Formula & Space group & Case & Theory & Result \\
\hline
Ba3Ni2Zn4 & P-4 & - & ML-DFT-r2SCAN & rms Fermi velocity 3.1 ×10⁵ m/s \\
BaSrSn & Pnma & (001)-oriented surface & ML-DFT-r2SCAN & tensile surface stress averaged over directions 0.3 N/m \\
N₁₅H₁₂F₂Se₂ & P1̄ & - & ML-r²SCAN+rVV10 & distance to the next conduction band 0.4 eV \\
Ca3CdTe4 & P4/mmm & at 300 K & ML-r²SCAN+rVV10 & lattice thermal conductivity (c) 2.2 W/(m K) \\
Ca₅In₃Co₂Sn₈Bi₁₂ & P6/mmm & - & ML-r²SCAN+rVV10 & resistivity times mean free path along worst axis 61 ×10⁻¹⁶ Ω m² \\
lithium tetraselenophosphate & I4̄2m & - & ML-r²SCAN + SOC & conduction spin splitting 0 meV \\
Zr3Ga3Co6Ni2Au12 & P2/m & - & ML-DFT-r2SCAN & reflectance (650 nm) 59 % \\
Sr₂SnIrO₆ & P2₁/c & - & ML-DFT-r2SCAN & largest atomic moment 0.5 μB \\